a RbTmS2(10-11) [R-3m]/PtP2(100) [Pa-3] heterostructure was studied in ML-r2SCAN+rVV10 with HSE06 band edges (remark: 4f levels left out), where its VBM of the film relative to the substrate equals -1.01 eV. a film of TmTl(100) [Pm-3m] on MnF2(111) [Fm-3m] was studied in ML-r2SCAN+rVV10 with HSE06 band edges (remark: this method failed a lab check; 4f levels left out), where its electron injection barrier equals 1.45 eV. BaZr0.5Sn0.5O3/BaSnO3 on Ca0.5Pb0.5Zr0.5Hf0.5O3(001) was studied in an ML model of a dielectric-dependent hybrid + spin-orbit coupling (remark: this method failed a lab check), where its CBM of the second layer relative to the first layer equals -3.46 eV. Within ML-r2SCAN+rVV10, amorphous 78.8HfO2–17.6MgO–3.6La2O3 (mol%) (remark: a learned potential made the glass) is found to have a mass density ρ_m of 8.51 g/cc. Ba8F40Rh7Sc (space group P-1) was studied in ML-DFT-r2SCAN, where its estimated E_gap equals 1.14 eV. GeMn4Se2 (space group I4/mmm) was studied in ML-r2SCAN+rVV10, where its estimated E_gap equals 0.84 eV. Within ML-DFT-r2SCAN, Sr2TlO3F (space group C2/m) is found to have an electronic dielectric constant of 3.89. MgH2 (space group P42/mnm) was studied in ML-DFT-r2SCAN, where its clamped-ion permittivity ε_∞ computed with the r2SCAN functional equals 3.55. Within ML-r2SCAN+rVV10 with HSE06 band edges, a ZnV2O6(001) [C2/m]/La2Zr2O7(110) [Fd-3m] heterostructure is found to have a VBM of the film relative to the substrate of -0.02 eV. Within ML-r2SCAN+rVV10 with HSE06 band edges, the single-layer α-In2Se3 (octahedral In down)/Pb(111) interface (remark: this method failed a lab check) is found to have an electron injection barrier of -0.53 eV. Within ML-DFT-r2SCAN, SnTcTm6Zn24 (space group Pmmm) is found to have an average linear thermal expansion coefficient at 300 K of 16.5 ppm/K. Within ML-r2SCAN+D3, a-Sb32As20Ga11Se37 (remark: a learned potential made the glass) is found to have an E_form of -0.17 eV/atom. Within ML-DFT-HSE06, amorphous Si83Sr13Y4 oxide (remark: a learned potential made the glass) is found to have an estimated E_g including tail states of 5.61 eV. Within ML-r2SCAN+rVV10 with HSE06 band edges, the lead vacancy in PbS4Sr3 (space group R-3m) (remark: further charges may be stable) is found to have a (-/0) thermodynamic transition level above the valence band edge of 0.37 eV. Within ML-r2SCAN with HSE06 band edges, NbCr2 on InAlAs2(110) (remark: this method failed a lab check) is found to have an electron injection barrier of 0.45 eV. TeZr2 (space group P6_3/mmc) was studied in ML-r2SCAN+rVV10, where its modulus of rigidity equals 54 GPa.